Values estimated by a neural network for possibly hypothetical materials (not simulated directly)

- Ga0.5In0.5P–In0.125Al0.625Ga0.25As heterointerface, coherently strained to (001)-oriented In0.125Ga0.875As: ML-HSE06 with spin–orbit coupling (remark: this method failed a lab check) conduction band offset (In0.125Al0.625Ga0.25As relative to In0.5Ga0.5P) 0.21 eV
- Sn0.03125Si0.96875–Ge0.90625Si0.09375 heterointerface, coherently strained to (001)-oriented Si: ML-HSE06 with spin–orbit coupling (remark: this method failed a lab check) conduction band offset (Si0.09375Ge0.90625 relative to Si0.96875Sn0.03125) 0.35 eV
- AlSb0.125As0.875–AlSb0.3125P0.6875 heterointerface, coherently strained to (110)-oriented InP: ML-HSE06 with spin–orbit coupling (remark: this method failed a lab check) conduction band offset (AlP0.6875Sb0.3125 relative to AlAs0.875Sb0.125) -0.20 eV
- In0.4375Ga0.5625As/In0.1875Al0.8125P on InP(001): ML-HSE06 with spin–orbit coupling (remark: this method failed a lab check) conduction band offset (In0.1875Al0.8125P relative to In0.4375Ga0.5625As) 0.40 eV
- In0.6875Al0.3125As0.0625Sb0.9375–Ga0.5Al0.5Sb heterointerface, coherently strained to (001)-oriented InAs: ML-HSE06 with spin–orbit coupling (remark: this method failed a lab check) conduction band offset (Al0.5Ga0.5Sb relative to In0.6875Al0.3125As0.0625Sb0.9375) 0.27 eV
- CdTe–Hg0.375Cd0.625S0.25Te0.75 heterointerface, coherently strained to (110)-oriented CdTe: ML-HSE06 with spin–orbit coupling (remark: this method failed a lab check) conduction band offset (Hg0.375Cd0.625S0.25Te0.75 relative to CdTe) -0.79 eV
- AlAs0.0625Sb0.9375/Hg0.5Zn0.5Te on AlSb(001): ML-HSE06 with spin–orbit coupling (remark: this method failed a lab check) conduction band offset (Hg0.5Zn0.5Te relative to AlAs0.0625Sb0.9375) -0.75 eV
- In0.75Ga0.25As0.4375P0.5625–AlP0.125As0.875 heterointerface, coherently strained to (001)-oriented GaAs: ML-HSE06 with spin–orbit coupling (remark: this method failed a lab check) conduction band offset (AlAs0.875P0.125 relative to In0.75Ga0.25As0.4375P0.5625) 0.35 eV
- AlSb0.5As0.5–In0.625Ga0.375As0.75Sb0.25 heterointerface, coherently strained to (110)-oriented GaSb: ML-HSE06 with spin–orbit coupling (remark: this method failed a lab check) conduction band offset (In0.625Ga0.375As0.75Sb0.25 relative to AlAs0.5Sb0.5) -1.05 eV
- In0.3125Ga0.6875As0.75P0.25/In0.3125Al0.625Ga0.0625As on Ge(001): ML-HSE06 with spin–orbit coupling (remark: this method failed a lab check) conduction band offset (In0.3125Al0.625Ga0.0625As relative to In0.3125Ga0.6875As0.75P0.25) 0.43 eV
- AlSb0.5625As0.4375–Mg0.625Zn0.375Se heterointerface, coherently strained to (001)-oriented MgSe: ML-HSE06 with spin–orbit coupling (remark: this method failed a lab check) conduction band offset (Zn0.375Mg0.625Se relative to AlAs0.4375Sb0.5625) -0.28 eV
- Al0.0625In0.9375P–Cd0.875Zn0.125S heterointerface, coherently strained to (001)-oriented InP: ML-HSE06 with spin–orbit coupling (remark: this method failed a lab check) conduction band offset (Zn0.125Cd0.875S relative to In0.9375Al0.0625P) -0.22 eV
- AlAs–In0.1875Al0.3125Ga0.5P heterointerface, coherently strained to (001)-oriented GaAs: ML-HSE06 with spin–orbit coupling (remark: this method failed a lab check) conduction band offset (In0.1875Al0.3125Ga0.5P relative to AlAs) -0.03 eV
- Ga0.6875In0.3125As–MgSe heterointerface, coherently strained to (110)-oriented InP: ML-HSE06 with spin–orbit coupling (remark: this method failed a lab check) conduction band offset (MgSe relative to In0.3125Ga0.6875As) 1.06 eV
- Ga0.125In0.875As–Al0.4375Ga0.5625As0.5Sb0.5 heterointerface, coherently strained to (001)-oriented InP: ML-HSE06 with spin–orbit coupling (remark: this method failed a lab check) conduction band offset (Al0.4375Ga0.5625As0.5Sb0.5 relative to In0.875Ga0.125As) 1.06 eV
- In0.25Ga0.75P0.375Sb0.625/MgS0.25Se0.75 on InP(001): ML-HSE06 with spin–orbit coupling (remark: this method failed a lab check) conduction band offset (MgS0.25Se0.75 relative to In0.25Ga0.75P0.375Sb0.625) 0.44 eV
- Ga0.875Al0.125As–Al0.1875Ga0.8125As0.875P0.125 heterointerface, coherently strained to (001)-oriented Zn0.875Cd0.125Se: ML-HSE06 with spin–orbit coupling (remark: this method failed a lab check) conduction band offset (Al0.1875Ga0.8125As0.875P0.125 relative to Al0.125Ga0.875As) 0.12 eV
- Al0.6875Ga0.3125As/Zn0.625Cd0.3125Mg0.0625Se on InP(001): ML-HSE06 with spin–orbit coupling (remark: this method failed a lab check) conduction band offset (Zn0.625Cd0.3125Mg0.0625Se relative to Al0.6875Ga0.3125As) -0.46 eV
- ZnSe0.6875Te0.3125/Al0.75Ga0.25As0.625P0.375 on GaAs(110): ML-HSE06 with spin–orbit coupling (remark: this method failed a lab check) conduction band offset (Al0.75Ga0.25As0.625P0.375 relative to ZnSe0.6875Te0.3125) 0.02 eV
- GaSb0.25As0.75–In0.5Al0.5As0.5625Sb0.4375 heterointerface, coherently strained to (001)-oriented In0.375Al0.625As: ML-HSE06 with spin–orbit coupling (remark: this method failed a lab check) conduction band offset (In0.5Al0.5As0.5625Sb0.4375 relative to GaAs0.75Sb0.25) 0.39 eV
- In0.9375Ga0.0625As0.875P0.125–Ga0.0625In0.9375P heterointerface, coherently strained to (110)-oriented InP: ML-HSE06 with spin–orbit coupling (remark: this method failed a lab check) conduction band offset (In0.9375Ga0.0625P relative to In0.9375Ga0.0625As0.875P0.125) 0.32 eV
- Si0.5Ge0.375Sn0.125/Si0.03125Pt0.96875 on Al0.5625Ga0.4375As(110): ML-HSE06 with spin–orbit coupling (remark: this method failed a lab check) conduction band offset (Si0.03125Pt0.96875 relative to Si0.5Ge0.375Sn0.125) -0.01 eV
- Mg0.8125Cd0.1875Te–Mg0.5625Cd0.4375Te heterointerface, coherently strained to (110)-oriented CdTe: ML-HSE06 with spin–orbit coupling (remark: this method failed a lab check) conduction band offset (Cd0.4375Mg0.5625Te relative to Cd0.1875Mg0.8125Te) -0.23 eV
- AlSb0.125As0.875–Al0.3125Ga0.6875P0.625Sb0.375 heterointerface, coherently strained to (001)-oriented AlAs: ML-HSE06 with spin–orbit coupling (remark: this method failed a lab check) conduction band offset (Al0.3125Ga0.6875P0.625Sb0.375 relative to AlAs0.875Sb0.125) 0.22 eV